At the ML-PBEsol level, DyAg2Zn (space group No. 225) shows a bulk modulus of 92 GPa. At the ML-HSEsol level, Al15C8BiS8 (space group C2) shows an estimated band gap of 0.62 eV. According to ML-r²SCAN, the (01-18) surface of UHfZr2C4 (space group R3m) has a surface energy of 1.63 J/m2. At the ML-r²SCAN level, Ti2Cd2Ga3Rh2W (space group Fddd) shows an estimated band gap of 0.00 eV. According to ML-HSE06, the (11-20) surface of CaGa2Ge2O8 (space group P-3) (from the bulk band edges) has an ionization energy of 9.10 eV. According to ML-HSE06, the (001) facet of K2Mg(NH2)4 (space group No. 2) (from the bulk band edges) has an ionization energy of 4.63 eV. At the ML-r²SCAN level, PtMoO3 (space group No. 221) shows a formation energy of -1.13 eV/atom. According to ML-r²SCAN, the (101) surface of K3Mg4Al4(AsS)F24·H2S (space group P1) has a surface energy of 0.51 J/m2. According to ML-r2SCAN with HSE06 band edges, TiRe on GaN(0001) (remark: this method failed a lab check) has an electron barrier of 0.30 eV. At the ML-RPBE level, the (30-31) facet of LiPt3Ga2 (space group No. 191) shows an adsorption energy of OH by RPBE of -0.26 eV. According to ML-r2SCAN+rVV10 with HSE06 band edges, SiO2 (110) [I-42d]/SrZnO2 (100), coincidence cell 2 has a valence offset (film less substrate) of -3.36 eV. According to ML-r²SCAN, LaPtGa2 (space group No. 63) has a plasma energy in r2SCAN of 3.98 eV.